- CeCdGeAs2 (P-1): ML-r²SCAN+rVV10 shifted to the HSE06 gap direct absorption edge (α = 10 μm⁻¹) 1.41 eV
- Te<sub>2</sub>P<sub>4</sub>C<sub>2</sub>S (P1): ML-r²SCAN shifted to the HSE06 gap direct absorption edge (α = 10 μm⁻¹) 1.97 eV
- Rb<sub>2</sub>CsMoF<sub>6</sub> (Fm-3m): ML-r²SCAN+U shifted to the HSE06 gap direct absorption edge (α = 10 μm⁻¹) 7.71 eV
- BaLaKS3 (P3m1): ML-r²SCAN+rVV10 shifted to the HSE06 gap direct absorption edge (α = 10 μm⁻¹) 3.78 eV
- LaMg<sub>5</sub>MnOF<sub>17</sub> (P2/c): ML-r²SCAN+U shifted to the HSE06 gap direct absorption edge (α = 10 μm⁻¹) 3.62 eV
- Rb2RhO2Br4 (C2/m): ML-r²SCAN+rVV10 shifted to the HSE06 gap direct absorption edge (α = 10 μm⁻¹) 1.98 eV
- LaCo<sub>3</sub>S<sub>2</sub>O<sub>10</sub> (C2/c): ML-r²SCAN shifted to the HSE06 gap direct absorption edge (α = 10 μm⁻¹) 5.56 eV
- La<sub>2</sub>Mn<sub>2</sub>Ga<sub>2</sub>Se<sub>3</sub>S<sub>3</sub> (I4/mmm): ML-r²SCAN shifted to the HSE06 gap direct absorption edge (α = 10 μm⁻¹) 2.51 eV
- Ca3MoO6 (R-3): ML-r²SCAN shifted to the HSE06 gap direct absorption edge (α = 10 μm⁻¹) 4.39 eV
- NbLuO4 (I41/a): ML-r²SCAN+U shifted to the HSE06 gap direct absorption edge (α = 10 μm⁻¹) 5.63 eV
- Zr<sub>3</sub>Sc<sub>6</sub>Mn<sub>5</sub>H<sub>4</sub>O<sub>22</sub> (P2<sub>1</sub>/c): ML-r²SCAN+U shifted to the HSE06 gap direct absorption edge (α = 10 μm⁻¹) 4.41 eV
- CsPdNb2S7 (C2): ML-r²SCAN shifted to the HSE06 gap direct absorption edge (α = 10 μm⁻¹) 1.11 eV
- Sn<sub>2</sub>O<sub>5</sub> (C2/m): ML-r²SCAN shifted to the HSE06 gap direct absorption edge (α = 10 μm⁻¹) 4.66 eV
- LuBr<sub>2</sub>F (R3m): ML-r²SCAN+rVV10 shifted to the HSE06 gap direct absorption edge (α = 10 μm⁻¹) 6.01 eV
- BiInTa<sub>2</sub>O<sub>8</sub> (P2/c): ML-r²SCAN shifted to the HSE06 gap direct absorption edge (α = 10 μm⁻¹) 4.84 eV
- Sr<sub>2</sub>Mn<sub>6</sub>CrNiO<sub>15</sub> (P1): ML-r²SCAN+U shifted to the HSE06 gap direct absorption edge (α = 10 μm⁻¹) 3.18 eV
- Li6MgTe4 (R-3m): ML-r²SCAN+rVV10 shifted to the HSE06 gap direct absorption edge (α = 10 μm⁻¹) 4.03 eV
- Ba<sub>2</sub>Bi<sub>2</sub>Se<sub>2</sub>Te<sub>3</sub> (P-3m1): ML-r²SCAN+rVV10 shifted to the HSE06 gap direct absorption edge (α = 10 μm⁻¹) 2.02 eV
- NiRuSbO<sub>6</sub> (P-31c): ML-r²SCAN+U shifted to the HSE06 gap direct absorption edge (α = 10 μm⁻¹) 2.50 eV
- Na<sub>3</sub>H<sub>2</sub>ClO<sub>6</sub> (C2/m): ML-r²SCAN shifted to the HSE06 gap direct absorption edge (α = 10 μm⁻¹) 8.02 eV
- Na<sub>2</sub>Sr<sub>7</sub>Sc<sub>6</sub>F<sub>34</sub> (C2/m): ML-r²SCAN shifted to the HSE06 gap direct absorption edge (α = 10 μm⁻¹) 9.38 eV
- Tl<sub>2</sub>VO<sub>5</sub> (C2/c): ML-r²SCAN+U shifted to the HSE06 gap direct absorption edge (α = 10 μm⁻¹) 2.23 eV
- InSe2I (C2/m): ML-r²SCAN+rVV10 shifted to the HSE06 gap direct absorption edge (α = 10 μm⁻¹) 2.58 eV
- Zn3Bi8Au2O22 (P21/c): ML-r²SCAN shifted to the HSE06 gap direct absorption edge (α = 10 μm⁻¹) 2.50 eV
- RbAg<sub>2</sub>TaSe<sub>4</sub> (Ama2): ML-r²SCAN+rVV10 shifted to the HSE06 gap direct absorption edge (α = 10 μm⁻¹) 3.06 eV
- Th(HSbO<sub>3</sub>)<sub>2</sub> (C2/m): ML-r²SCAN+rVV10 shifted to the HSE06 gap direct absorption edge (α = 10 μm⁻¹) 4.73 eV
- BiO<sub>2</sub> (P2<sub>1</sub>/c): ML-r²SCAN shifted to the HSE06 gap direct absorption edge (α = 10 μm⁻¹) 2.50 eV
- PbCdNpSe<sub>3</sub> (Cmcm): ML-r²SCAN shifted to the HSE06 gap direct absorption edge (α = 10 μm⁻¹) 2.40 eV
- Sr<sub>2</sub>MnAs<sub>2</sub> (Ibam): ML-r²SCAN+rVV10 shifted to the HSE06 gap direct absorption edge (α = 10 μm⁻¹) 2.21 eV
- RbNa<sub>2</sub>CuI<sub>4</sub> (Cmcm): ML-r²SCAN+rVV10 shifted to the HSE06 gap direct absorption edge (α = 10 μm⁻¹) 4.86 eV
- Tb<sub>3</sub>Si<sub>2</sub>O<sub>6</sub>F<sub>5</sub> (C2/m): ML-r²SCAN shifted to the HSE06 gap direct absorption edge (α = 10 μm⁻¹) 8.43 eV
- C10H11Cl4AgP2 (Cmc21): ML-r²SCAN+rVV10 shifted to the HSE06 gap direct absorption edge (α = 10 μm⁻¹) 4.82 eV